Estimates, from a fitted model

ML-estimated band gap [eV]:
Li₂NiSn₂.₉₆Si₀.₀₄S₈ 1.3
Y₄Te₃Se₄ 1.1
Ir₂YbLaO₇ 0.38
Ti₄Si₃Pt₂S₄N₈ 1.4
Cu₃DyTl₂S₄ 1.4
Li₀.₈Cu₁.₂AgBiS₃ 1.1
Pb₀.₃₁Sn₀.₆₉O₂ 2.6
PbBiTe₃ 0.22
Ga₈Mg₂Rb₂Se₁₅ 2.6
SnNF 2.6
Sr₀.₄Mg₀.₇₅Sb₀.₇₉S₃.₀₆ 2.1
Pr0.85La0.15GaGe2O7 (P21/c) 4.8
La₃Mg₆P₁₃Zn₉ 0.8
K₂As₈S₃ 1.7
MnP₀.₈Hf₀.₂Se₃ 2.0
SnCu₂Ga₂Se₆ 1.3
ScEuSnO₄ 2.0
triclinic AgZr₂KF₁₁ (P-1) 2.8
RbAlGeSe₃.₈S₀.₂ 2.5
In₀.₅Sc₅.₅ReO₁₂ 2.2
TlHg3P2Cl3 2.1
Bi₈Cs₂Te₁₃ 0.17
Ge₀.₀₅Sn₀.₉₅S 1.1
LaTlS₂ 2.5
SnMgAs₂ 1.1
Al₈PdS₁₅Sn₂ 2.5
monoclinic GeIr₂S₅ (P2/m) 1.5
As₀.₀₈P₀.₉₂ 0.46
Li3Zn(BO2)5 4.7
MgNd₂Te₄ 1.4
Sr2MoSeO7 (P21) 3.8
CdCs₀.₉₆Rb₀.₀₄PS₄ 3.4